Note: every value here is a machine-learned estimate of the named method's result; none was calculated or measured. Some random noise has been added.

ML-estimated HSE06 predicts the neutral-pair binding energy for the Ta interstitial paired with an interstitial S atom at nearest-neighbour distance in silicon to be 0.7 eV.
For Ni on the Ge sublattice in the first coordination shell of substitutional F in Ge (Fd-3m), the binding energy (energy released when two neutral defects form a neutral pair) expected from ML-estimated HSE06 is 0.8 eV.
Note on substitutional Ni on the B site and interstitial Co in adjacent positions in the BN (P63/mmc) lattice: neutral-pair binding energy with ML-estimated HSE06 is 2.68 eV.
For the pairwise binding energy for the Sb_Ga substitutional defect paired with substitutional Si on the P site at nearest-neighbour distance in GaP (F-43m) (remark: all defects neutral), the ML-estimated HSE06 value is 2.7 eV.
